Estimates for ideal, clean interfaces

| Compound | Method | Interface separation energy [J/m2] |
|---|---|---|
| antifluorite Na₂O(111)/rhombohedral RbDyO₂(101̄1) stack | surrogate r2SCAN+rVV10 | 0.5 |
| Cmcm ScGe(010) on Cmcm HfGe2(021) | surrogate r2SCAN+rVV10 | 1.8 |